Throughout this document, values are a machine-learned model's estimates of what the named functional would produce, not calculations or measurements. Some random noise has been added.

Within ML-r2SCAN+rVV10, the relaxed separation energy per unit area for AgMg(110) bonded to aluminium diboride-type ScB2(10-11) with F at 0.33 monolayer coverage in between (remark: this method has passed no lab check, and failed one on pairs that react) comes to 1.2 J/m2.
For Al occupying one Si site directly beside the Ag_i defect in silicon (remark: all defects neutral), ML-HSE06 gives the defect-defect binding energy as 1.36 eV.
When the nearest-neighbour configuration of an added Ti atom on top of the layer and the S vacancy in monolayer WS2 is treated with ML-HSE06, the binding energy (separated minus paired, all defects neutral) is about 3.8 eV.
The predicted binding energy for an interstitial Mn atom directly beside the Ni_i defect in bulk hexagonal BN (remark: all defects neutral), using ML-HSE06, is about 1.77 eV.
Based on ML-r2SCAN, the relaxed separation energy per unit area for an interface holding S at a dose of 4.1e14 cm^-2 between Al(001) and TaSi2(0001) (C40 structure) (remark: not checked against measurements) is estimated at about 1.4 J/m².
With ML-r2SCAN, the relaxed separation work (lower of the values for leaving the impurity on the film or on the substrate) for Al3Sc(111) in contact with VSi-ended A15-type V3Si(001) across an interface containing F at 0.90 monolayer coverage (remark: not checked against measurements) is 0.4 J/m².
Density functional theory with ML-r2SCAN puts the solute segregation energy (energy with the dopant at its preferred interface site less that with it in the semiconductor) for Cl at an interstitial site at an interface site in the CaSi/Ge(001) stack (remark: an idealized interface) at about -4.5 eV.
The ML-r2SCAN number for the separation energy per unit area (after relaxation, impurity kept on the side that minimizes the energy) of Ir(111) on monazite-type LaPO4(001) with 10.9 F atoms per square nanometre between them (remark: not checked against measurements) is 1.0 J/m2.
Method: ML-HSE06; property: binding energy; structure: one Ta atom in an interstitial position and the Nb_Si substitutional defect on neighbouring sites in zircon, ZrSiO4 (remark: all defects neutral); value: about 1.2 eV.
In the case of a film of Sb(0001) on KCl(001) (rock salt structure) with N impurities at 6.2e14 cm⁻² at the interface (remark: not checked against measurements), the work of separation from ML-r2SCAN is 0.0 J/m2.
For reference, the ML-r2SCAN energy of segregation (dopant at the optimal interface site minus dopant in the semiconductor) for an interstitial Sc atom located at the Si(001)/Rh3Se8 (relaxed from COD 9008145) boundary (remark: an idealized interface) is -3.7 eV.
